Output of a DFT surrogate for possibly hypothetical materials:

Formula  Space group  Method  Electronic contribution to the dielectric constant
ZnNiPdO4  P4122  ML-HSE06  5.94